Surrogate-model predictions for materials that may not exist

Formula & Symmetry & System & Method & Remark & Result \\
\hline
P$_2$Se$_6$V & R3, rhombohedral & - & ML-r2SCAN+rVV10 & - & estimated E$_g$ 0.11 eV \\
junction between β-Al$_{1.25}$In$_{0.5}$Ga$_{0.25}$O$_3$ and β-(Al$_{0.75}$In$_{0.25}$)$_2$O$_3$, (010) orientation, at the in-plane lattice constant of β-AlGaO$_3$ & - & - & an ML model of a dielectric-dependent hybrid + spin-orbit coupling & this method failed a lab check & conduction band lineup (β-Al$_{1.5}$In$_{0.5}$O$_3$ measured from β-Al$_{1.25}$In$_{0.5}$Ga$_{0.25}$O$_3$) 0.46 eV \\
R-3 CrI3(0001) on C2/c Ta2O5(100) & - & - & ML-r2SCAN+rVV10 & this method failed a lab check & interfacial work of separation 0.27 J/m2 \\
VNi$_3$(001) covered by La$_2$Zr$_2$O$_7$(110) & - & - & ML-r2SCAN+rVV10 & this method failed a lab check & interfacial work of separation 1.63 J/m2 \\
In$_6$PS$_{15}$Sn$_2$Sr$_6$ & P-1, triclinic & - & ML-DFT-r2SCAN & - & estimated E$_g$ 0.28 eV \\
monoclinic ScHfNbO6 & C2, #5 & - & ML-r2SCAN+rVV10 & - & estimated E$_g$ 3.77 eV \\
GeS$_8$SiSn$_4$ & Pmc2$_1$, orthorhombic & - & ML-DFT-r2SCAN & - & E$_{form}$ -0.50 eV atom⁻¹ \\
bilayer TiSe2 & - & - & ML-r2SCAN+rVV10 & this method failed a lab check & work of adhesion 0.329 J/m2 \\
Ca3Ni4Si4 & I-43m & - & ML-DFT-r2SCAN & - & shear elastic modulus 54 GPa \\
GeN$_3$Sc$_4$ & P6$_3$/mmc, hexagonal & - & ML-r2SCAN+rVV10 & - & shear elastic modulus 127 GPa \\
IrPtSb$_2$Zr$_2$ & I4/mmm, tetragonal & (1 0 0) surface & ML-DFT-r2SCAN & - & specific surface energy 1.24 J/m2 \\
CaO$_6$Ra$_3$Sn$_2$ & P-3m1, trigonal & - & ML-DFT-r2SCAN & - & incompressibility 63 GPa \\